# Properties predicted by machine learning for materials that may not exist (not calculations)

When Mo3Re2C4 (R3m) is calculated with ML-r2SCAN meta-GGA, the estimated energy band gap is 0.00 eV.
When the (102) surface of ZnSiAs2 (I-42d) is calculated with ML-r2SCAN meta-GGA, the specific surface energy is 0.80 J m-2.
We ran ML-r2SCAN meta-GGA on the neutral Pt vacancy in MoCr2Pt9 (P4/mmm) (under platinum-rich conditions) and found that its formation energy is 1.40 eV.
We ran ML-r2SCAN+rVV10 on Hf0.89Si0.06La0.05O1.98 glass (remark: a learned potential made the glass) and found that its density is 8.90 g/cc.
When Sb13H14I2O6W (P-1) is calculated with ML-r2SCAN+rVV10, the hole eff. mass is 5.0 m_0.
We ran ML-r2SCAN with HSE06 band edges on N vacancy in Na2CN2 (I4/mmm) (remark: further charges may be stable) and found that its (0/-1) CTL above the VBM is 4.32 eV.
When an a-Y0.6Ga0.4O1.5 gate dielectric on GaN is calculated with ML-r2SCAN with hybrid band edges (remark: a learned potential made the glass; this method failed a lab check), the conduction band offset (barrier for electrons) is 1.08 eV.
When amorphous As27Si7S53Se13 is calculated with ML-r2SCAN+rVV10 (remark: a learned potential made the glass), the elastic modulus (E) is 13.0 GPa.